Machine-learning estimates, not calculations

surrogate HSE predicts that the Be_{i}-Zr_{Al} associate in w-AlN (remark: shallow levels aren't counted) has a transition level ε(0/1-) measured down from the CBM of 0.46 eV. estimated HSE gives the Li_{i}-Sn_{Si} associate in 3C-CSi an Eb (> 0 is attractive) for neutral pair from neutral constituents of 0.13 eV. surrogate HSE predicts that the Zn_{Ga}-W_{Ga} associate in alpha-GaN has an Eb (> 0 is attractive) for W_{Ga}^2+ + Zn_{Ga}^1- ⇌ (W_{Ga}-Zn_{Ga})^1+ of 1.04 eV. ML-estimated HSE gives the Hf_{Ti}-Ga_{Ti} associate in rutile O2Ti (space group P42/mnm, tetragonal) an Eb (> 0 is attractive) for Ga_{Ti}^1- + Hf_{Ti}^0 ⇌ (Ga_{Ti}-Hf_{Ti})^1- of -0.04 eV. ML-HSE predicts that the Mg_{Si}-Li_{Si} associate in alpha-quartz O2Si (space group P3221, trigonal) has an Eb (> 0 is attractive) for Li_{Si}^2- + Mg_{Si}^2- ⇌ (Li_{Si}-Mg_{Si})^4- of -1.74 eV. estimated HSE predicts that the Si_{In}-C_{In} associate in bixbyite In2O3 (space group Ia-3, cubic) has an Eb (> 0 is attractive) for Fermi level at the host's own trapped hole's level of 0.82 eV. surrogate HSE gives the Co_{i}-Si_{Al} associate in θ-Al2O3 (space group C2/m, monoclinic) an Eb (> 0 is attractive) for Si_{Al}^1- + Co_{i}^1- ⇌ (Si_{Al}-Co_{i})^2- of 0.82 eV. ML-predicted HSE predicts that the complex formed by a vanadium interstitial and a Ni interstitial in diamond cubic Si (remark: shallow levels aren't counted) has a transition level ε(1+/0) measured from the VBM of 0.89 eV. estimated HSE gives Cu on Hf's site next to interstitial Co in HfO2 (space group Pca21) (remark: shallow levels aren't counted) a transition level ε(1+/0) measured from the VBM of 1.79 eV. ML-HSE gives the H_{i}-C_{As} associate in zinc-blende AsGa an Eb (> 0 is attractive) for Fermi level in the middle of the gap of 1.36 eV. ML-predicted HSE predicts that the Ni_{i}-Cu_{i} associate in monoclinic O2Zr (space group P21/c, monoclinic) (remark: shallow levels aren't counted) has a transition level ε(1-/2-) measured from the VBM of 5.16 eV. ML-estimated HSE predicts that the Zr_{Zn}-Ba_{Zn} associate in wurtzite OZn (space group P63mc, hexagonal) has an Eb (> 0 is attractive) for Ba_{Zn}^0 + Zr_{Zn}^2+ ⇌ (Ba_{Zn}-Zr_{Zn})^2+ of 0.13 eV. ML-predicted HSE predicts that the Li_{i}-Mo_{Ga} associate in monoclinic Ga2O3 has an Eb (> 0 is attractive) for Mo_{Ga}^2+ + Li_{i}^1+ ⇌ (Mo_{Ga}-Li_{i})^3+ of -0.71 eV. estimated HSE predicts that the S_{N}-Fe_{B} associate in hexagonal BN has an Eb (> 0 is attractive) for Fe_{B}^1- + S_{N}^0 ⇌ (Fe_{B}-S_{N})^1- of 1.64 eV. ML-predicted HSE predicts that the C_{Si}-Au_{Ge} associate in zinc-blende Si0.5Ge0.5 (ordered arrangement of the alloy atoms) has an Eb (> 0 is attractive) for Au_{Ge}^2- + C_{Si}^0 ⇌ (Au_{Ge}-C_{Si})^2- of 0.31 eV. surrogate r²SCAN predicts that Na migration by the interstitial mechanism in YOF (space group R-3m) (rhombohedral, charge +1) has a migration barrier of 1.93 eV.